Estimates for ideal, clean interfaces

Q: What does ML-predicted r²SCAN+rVV10 give for cubic NdCd(100) covered by cubic LiTl(100)?
A: The work of separation is 1.8 J/m².

Q: What does ML-predicted r²SCAN+rVV10 give for orthorhombic NdScO₃(100) covered by cubic Al(110) (remark: this method failed a lab check: work of separation)?
A: The work of separation is 1.7 J/m².

Task: estimate the ML-predicted r²SCAN+rVV10 result for cubic MgAg(110) covered by TaN(101̄0) (P6̄2m).
Answer: work of separation 2.7 J/m²

Task: estimate the ML-predicted r²SCAN+rVV10 result for tetragonal SrGa₄(112) covered by tetragonal TaMoN(001).
Answer: work of separation 1.4 J/m²

Q: What does ML-predicted r²SCAN+rVV10 give for tetragonal CdAs₂(110) covered by orthorhombic BaGeO₃(001)?
A: The work of separation is 0.8 J/m².

Q: What does ML-predicted r²SCAN+rVV10 give for orthorhombic ZnGeN₂(010) covered by tetragonal NbGa₃(112) (remark: this method failed a lab check: work of separation)?
A: The work of separation is 2.2 J/m².

Q: What does ML-predicted r²SCAN+rVV10 give for Fm-3m SnF3(100) on Imma Zn2SnO4(001) [spinel (100)]?
A: The work of separation is 1 J/m².

Q: What does ML-predicted r²SCAN+rVV10 give for CuZn(110) on Mo2B(101) (CuAl2 structure) (remark: this method has passed no lab check, and failed one on pairs that react)?
A: The work of separation is 3.5 J/m².